Values estimated by a neural network (not first-principles results)

crystal & symmetry & method & predicted VBM–CBM gap [eV] \\
\hline
FrNF6 & Pmm2 & ML-HSE06 & 5.00 \\